| Compound | Space group | System | Functional | Remark | Result |
|---|---|---|---|---|---|
| Ag(111) bonded to YTaO4(010) (M′-fergusonite structure) | - | - | ML-r²SCAN+rVV10 | this method failed a lab check | work of separation (WoS) 0.5 J/m² |
| cubic Sr2AlVO6 | No. 225 | - | ML-r²SCAN | - | formation energy from the elements -3.1 eV atom⁻¹ |
| tetragonal SnO2 | No. 136 | tin–oxygen anti-site defect pair, charge: 0 | ML-r²SCAN+U | - | E_f (close antisite pair) 12.1 eV |
| hexagonal Ba3Bi2Ge5Sn | No. 187 | - | ML-r²SCAN | - | plasma frequency 3.1 eV |
| AlN/In0.125Ga0.875N on Al0.1875Ga0.8125N(0001) | - | - | ML-HSE06 + SOC | this method failed a lab check | Ev(first layer) - Ev(second layer) -0.8 eV |
| SiO2–Ti3Ru interface | - | - | ML-r²SCAN | a learned potential made the glass | unrelaxed work of separation 3.0 J/m² |
| monoclinic YAg2F5(20-1) surface | No. 11 | - | ML-r²SCAN | - | VBM depth below vacuum 6.4 eV |
| rhombohedral CsSbTe2 | No. 160 | - | ML-r²SCAN+rVV10 | without LO-TO splitting | ω_max(Γ) 153 cm-1 |
| cubic Cs2KMoF6 | No. 225 | - | ML-r²SCAN+U | without LO-TO splitting | ω_max(Γ) 524 cm-1 |
| amorphous Ga79Zn21 oxide | - | - | ML-r²SCAN+rVV10 | a learned potential made the glass | elastic modulus 107 GPa |
| orthorhombic Ca2Ge(001)/cubic Ge(111) heterojunction | - | - | ML-r²SCAN+rVV10 with HSE06 band edges | - | Ev(film) - Ev(substrate) -0.1 eV |
| monoclinic CuInGa3 | No. 11 | indium–copper anti-site defect pair, charge: 0 | ML-r²SCAN | - | E_f (close antisite pair) 0.8 eV |